Estimates, from a fitted model

compound | ML-estimated atomic volume Ω [Å³]
Na3Fe6IO10: 13.69
BaNi$_2$P$_6$H$_4$O$_{14}$: 12.56
CsZnF$_4$: 16.77
BaGa$_6$: 22.0
Cd$_{20}$In$_{14}$Sn$_3$: 23.9
Pr2MoPbW4O15: 13.21
NaCdAu$_3$C$_6$N$_6$ (#149): 18.67
K$_{0.94}$Cu$_{0.06}$GaSe$_2$: 27.7
AsCd$_3$Si$_2$: 22.1
Re3Ag6O6Cl11: 22.2
Se$_2$C$_2$N$_2$F$_3$: 16.58
CH$_2$O$_8$P$_2$Te: 12.91
Zn$_{0.1}$Mn$_{0.9}$Ga$_2$Se$_4$: 24.7
P-1 B0.9Sc0.1H6C6IO2: 12.61
Zr$_{10}$H$_7$S$_2$N$_3$: 12.64
CsBi$_{0.5}$Dy$_{0.5}$HgTe$_3$: 37.1
YbRh$_3$ (#221): 15.78
Te$_3$W$_2$Se$_4$Br$_8$O$_2$: 28.9
V$_2$Mo$_2$PbO$_{13}$: 14.27
CrC$_4$N$_6$ (#58): 14.25
Pa-3 PdBr4: 28.5
EuMnCoSb$_2$F$_9$: 15.23
P-62m Zr3Cu4Ge2: 15.88
KSm$_2$Ag$_3$Se$_5$: 25.5
Mg$_5$Re$_3$O$_{16}$: 10.77
Na$_7$PdIn$_3$Mo$_5$: 22.8
K$_2$FePO$_5$: 14.59
ZrH$_8$N$_4$Cl$_2$O$_3$: 11.30
TeH10C2Mo2O12Cl6: 14.38
Pb$_2$Cd$_{0.02}$Be$_{1.98}$GeO$_7$: 12.25
Na5ErS4O16: 12.94
Cd$_3$Fe$_4$Sn$_3$SO$_{12}$: 13.41